# Predictions of a model fitted to DFT for possibly hypothetical materials (not first-principles results)

- NiY2O4 (space group Pmma), (001) surface: ML-r2SCAN+U ionization potential 5.69 eV
- amorphous Co61Zr16Fe14B9: ML-r²SCAN (remark: a learned potential made the glass) E_form -0.04 eV per atom
- monoclinic Hf₃Zr₂Rh₂ (space group C2/m): ML-r²SCAN shear modulus 46.8 GPa
- orthorhombic RbLi₂YF₆ (space group Pna2₁): ML-r²SCAN ε∞ 2.07
- two-layer BiS₂: ML-r2SCAN+rVV10 (remark: this method failed a lab check) ideal work of separation 0.374 J m-2
- triclinic Gd₇AlNb₈O₃₂ (space group P1): ML-r2SCANh predicted electronic band gap 4.95 eV
- Ge₀.₈₇₅Sn₀.₁₂₅/AlAs interface, strained to GaAs (001): ML-HSE06 + SOC (remark: this method failed a lab check) electron barrier from Ge₀.₈₇₅Sn₀.₁₂₅ into AlAs 0.08 eV
- monoclinic PtAu₂Sn₈ (space group C2/m), Pt–Au antisite pair, charge: 0: ML-r²SCAN total energy change on exchanging the positions of two nearby atoms 0.23 eV
- Al₀.₂₅Ga₀.₇₅As/In₀.₅Al₀.₅As interface, strained to AlP₀.₃₇₅Sb₀.₆₂₅ (110): ML-HSE06 + SOC (remark: this method failed a lab check) electron barrier from Al₀.₂₅Ga₀.₇₅As into In₀.₅Al₀.₅As 0.27 eV
- amorphous titanium gallium oxide (Ti₀.₅₆Ga₀.₄₄O₁.₇₈): ML-r2SCAN+rVV10 (remark: a learned potential made the glass) mass density 4.40 g/cm3
- In₀.₁₂₅Al₀.₅₆₂₅Ga₀.₃₁₂₅As/InP interface, strained to InP (001): ML-HSE06 + SOC (remark: this method failed a lab check) electron barrier from In₀.₁₂₅Al₀.₅₆₂₅Ga₀.₃₁₂₅As into InP -0.39 eV
- amorphous aluminum germanium silicon oxide (Al₀.₄₅Ge₀.₃Si₀.₂₅O₁.₇₇₅): ML-r2SCAN+rVV10 (remark: a learned potential made the glass) E 86 GPa
- hexagonal Rb₄P₂O₇ (space group P6₃/mmc): ML-r²SCAN ε∞ 2.30
- monoclinic AgZn₆AlTe₂S₆ (space group Cm), at a temperature of 300 K: ML-r²SCAN isotopically pure κph 3.6 W/(m K)
- TaW3 (space group Immm): ML-r²SCAN (remark: without LO-TO splitting) maximum zone-center phonon frequency (no LO-TO splitting) 225 cm⁻¹
- Pt₅Ga₃/InGaP₂(110): ML-r²SCAN specific interface energy γi 0.44 J m-2
- Co with P in solid solution (600 K): ML-r²SCAN free energy of grain boundary segregation -0.87 eV
- monoclinic YSc₃Se₆ (space group P2₁/m), selenium-site phosphorus (P_Se): ML-r2SCAN with HSE06 band edges (remark: further charges may be stable) trap level Et − Ev (0/-) 0.18 eV
- film of Tl(0001) on baddeleyite-structured HfO₂(001): ML-r2SCAN+rVV10 (remark: this method failed a lab check) work of separation W_sep 0.54 J m-2
- amorphous aluminum tungsten yttrium oxide (Al₀.₅₆W₀.₃₁Y₀.₁₃O₁.₉₆₅): ML-r2SCAN+rVV10 (remark: a learned potential made the glass) E 85 GPa
- trigonal Bi₃OS₂I₃ (space group P31m), oxygen vacancy (V_O): ML-r2SCAN with HSE06 band edges (remark: further charges may be stable) trap level Et − Ev (+/0) 1.50 eV
- CaGeF6 (space group Fm-3m): ML-r²SCAN optical dielectric constant calculated with r2SCAN 1.86
- NbCrN/Si(111): ML-r²SCAN specific interface energy γi 0.42 J m-2
- cubic Cu₃TaS₄(110) covered by cubic TiRu(100): ML-r2SCAN+rVV10 (remark: this method failed a lab check) work of separation W_sep 2.70 J m-2
- orthorhombic ZrCuGe (space group Pnma): ML-r²SCAN plasma frequency 3.19 eV
- orthorhombic CoNiPd₂ (space group Pnma): ML-r2SCAN, quasi-harmonic to first order r2SCAN-calculated average linear thermal expansivity at room temperature 13.5 10⁻⁶/K
- triclinic GeRu₂O₇ (1̄12) (space group P1̄): ML-r²SCAN surface formation energy 1.00 J m-2
- orthorhombic Ca₃Ti₂O₇ (space group Pnma): ML-r²SCAN predicted electronic band gap 2.85 eV
- ML Sb₂Te₃ in contact with Ni(111): ML-r2SCAN+rVV10 with HSE06 band edges (remark: this method failed a lab check) electron barrier height -0.26 eV
- monoclinic Cs₇(CN)Br₆ (space group Cm), antisite cesium on the bromine sublattice (Cs_Br): ML-r2SCAN with HSE06 band edges (remark: further charges may be stable) trap level Et − Ev (0/-) 4.26 eV
- hexagonal Zr (space group P6₃/mmc), dilute-limit Si incorporation: ML-r²SCAN solution energy relative to the elemental solute -0.98 eV
- amorphous Si42Se26Te32: an ML model of a learned potential mass density 3.68 g/cm3